Learned estimates of DFT results for possibly hypothetical materials:

When fischesserite AuAg$_{3}$Se$_{2}$ is calculated with ML-DFT-r2SCAN, the formation enthalpy is -0.14 eV/atom.
When the RhCa$_{2}$Si (100) surface (P2$_{1}$/c) is calculated with ML-RPBE, the RPBE-calculated hydrogen adsorption energy ΔE_H* is -0.45 eV.
We ran ML-r2SCAN+rVV10 on Nd2AlSbS5Cl2 (C2) and found that its CBM effective mass is 1.24 m₀.
We ran ML-r2SCAN+rVV10 on the cubic CsHgF$_{3}$(110)/monoclinic ZrS$_{3}$(001) interface (remark: this method failed a lab check) and found that its W$_{sep}$ is 0.27 J m-2.
When amorphous Zr$_{70}$Zn$_{14}$Fe$_{10}$Co$_{6}$ (at.%) is calculated with ML-DFT-r2SCAN (remark: a learned potential made the glass), the energy of formation from the elements is -0.01 eV/atom.
When W$_{3}$Ni$_{8}$CoZn$_{2}$Ta (I4/mmm) is calculated with ML-DFT-r2SCAN, the bulk modulus K is 237 GPa.
We ran ML-DFT-r2SCAN on CuCo$_{2}$Zr$_{2}$ (P4/mbm) and found that its formation enthalpy is -0.14 eV/atom.
When PtTe$_{2}$ on ZnO(0001) is calculated with ML-r2SCAN with HSE06 band edges (remark: this method failed a lab check), the E$_{c}$ − E$_{F}$ at the interface is -0.53 eV.
We ran ML-r2SCAN+U on a neutral Mn vacancy defect (VMn) in MnInO$_{3}$ (P2$_{1}$/m) (Mn-rich) and found that its formation energy is 6.32 eV.
When TiAl(101) on top of fluorite-type CeO$_{2}$(110) is calculated with ML-r2SCAN+rVV10 with HSE06 band edges, the E$_{c}$ − E$_{F}$ at the interface is 0.54 eV.
We ran an ML model of a learned potential on amorphous Sb9Ga15S76 and found that its volumetric mass density is 2.94 g/cm3.
When CoAl(110) on top of orthorhombic perovskite-type CaTiO$_{3}$(100) is calculated with ML-r2SCAN+rVV10 (remark: this method failed a lab check), the W$_{sep}$ is 1.27 J m-2.